Estimates from a network trained on simulations for materials that may not exist

Crystal  Symmetry  System  Method  Remark  Result
interface between TiC and β-Ga2O3(100)  -  -  ML-r²SCAN with HSE06 band edges  this method failed a lab check  Schottky barrier to the conduction band 0.0 eV
Cs3Ac2NpSe6  C2/m, No. 12  Cs vacancy (V_Cs) diffusion, ion charge: 2, path: the easiest  ML-HSE06 on a learned potential's paths  -  E_m 0.7 eV
ordered Ba0.4Sr1.6PoTe  I4/mmm, No. 139  -  ML-DFT (r2SCAN)  without LO-TO splitting  maximum zone-center phonon frequency (no LO-TO splitting) 144 cm^-1
Ta(100) [Im-3m]/BN(0001) [P63/mmc] interface  -  -  ML-r²SCAN+rVV10 with HSE06 band edges  this method failed a lab check  Schottky barrier to the conduction band 1.8 eV
LiSr2ReN4  P21/m  interstitial N, in the growth that favours it most  ML-r²SCAN with HSE06 band edges  further charges may be stable  formation energy with the Fermi level at midgap 2.8 eV
SnSeS  P21/c  -  ML-DFT (r2SCAN)  -  B_0 11 GPa
ordered In0.5Ga0.5IrS3  P21/m, No. 11  Ir-on-In antisite defect, under the most favorable growth conditions for the defect  ML-r²SCAN with HSE06 band edges  further charges may be stable  formation energy with the Fermi level at midgap 1.8 eV
Y3Si2O8I(010) surface  Pnma, No. 62  from the bulk band edges  ML-DFT (r2SCAN)  -  ionisation energy 6.5 eV
AgScSe2  P-3m1  Ni on Ag's site  ML-hybrid DFT (HSE06)  further charges may be stable  (0/-) charge transition level above the VBM 1.1 eV
NaCdSbO4  Cmcm  -  ML-r²SCAN+rVV10  -  B_0 90 GPa
Mg2AlGe  P21/m, No. 11  -  ML-DFT (r2SCAN)  -  intraband plasma frequency 4.7 eV
RbHTeO3  P-1, No. 2  -  ML-hybrid DFT (HSE06)  -  high-frequency relative permittivity 2.9
Mg2Ni11Sn3Pt4O27  P-1  neutral O vacancy, O-rich  ML-DFT (r2SCAN)  -  ΔE_f 3.0 eV
amorphous Sr38.4Y14.9O18.7N28  -  -  ML-r²SCAN+rVV10  a learned potential made the glass  energy of formation from the elements -1.8 eV atom⁻¹
ordered MgTe0.15Se0.8S0.05  P2/c, No. 13  -  ML-hybrid DFT (HSE06)  -  high-frequency relative permittivity 6.0
Tl3MnF6  P21/c, No. 14  -  ML-DFT (r2SCAN)  -  electron band mass 4 m0
FeIr2Cu  C2/m, No. 12  neutral Ir-site vacancy, iridium-rich environment  ML-DFT (r2SCAN)  -  ΔE_f 1.7 eV
β-Al0.75Ga1.25O3/β-Al0.25In0.25Ga1.5O3, pseudomorphic on β-Al0.75Ga1.25O3(001)  -  -  an ML model of a dielectric-dependent hybrid + SOC  this method failed a lab check  conduction band offset of the second layer with respect to the first layer -0.7 eV
cadmium metavanadate (CdV2O6)  Pban, No. 50  Cd–V exchange defect, charge: 0  ML-r²SCAN+U  -  swap energy ΔE_swap for two nearby atoms 2.6 eV
gadolinium scandate (GdScO3)  P63/mmc, No. 194  (10-11) slab, from the bulk band edges  ML-DFT (r2SCAN)  -  ionisation energy 4.8 eV
ScAlN2  Pmc21  Mg on Al's site  ML-DD-RSH-CAM  further charges may be stable  (0/-) charge transition level above the VBM 0.8 eV
SnS(100) [Pnma]/Pr2O2Se(0001) [P-3m1]  -  -  ML-r²SCAN+rVV10  this method failed a lab check  work of separation 0.5 J/m²
NaGaB2Se3S2  Pca21, No. 29  -  ML-r²SCAN+rVV10  -  shear modulus 17 GPa
Ag4CuGa  Pnma  (203) surface  ML-RPBE  -  γ_surf 0.6 J/m²
Yb(NO3)3  P21/c, No. 14  O–Yb exchange defect, charge: 0  ML-DFT (r2SCAN)  -  swap energy ΔE_swap for two nearby atoms 6.2 eV
LaZnAl(11-20) surface  P63/mmc, No. 194  -  ML-DFT-PBEsol  -  work function Φ 3.6 eV
Ba2GeTe4  Ama2, No. 40  -  ML-r²SCAN+rVV10  -  hole effective mass m_h* 0.9 m0
ferric oxide (Fe2O3)  I212121, No. 24  (013) slab  ML-r²SCAN+U+rVV10  -  γ_surf 1.5 J/m²
Ti2W2AlC3  P-6m2, No. 187  diffusion of interstitial Al, path: the easiest  ML-r²SCAN on a learned potential's paths  -  E_m 0.2 eV
Pb3MgGa2O8  Imma, No. 74  neutral Pb-site vacancy, lead-rich environment  ML-r²SCAN+U  -  ΔE_f 3.6 eV
V6S11  Cmcm, No. 63  -  ML-r²SCAN+U  -  B_0 55 GPa
ZnInAl2Sb3Se  R3m, No. 160  -  ML-hybrid DFT (HSE06)  -  enthalpy of formation -0.4 eV atom⁻¹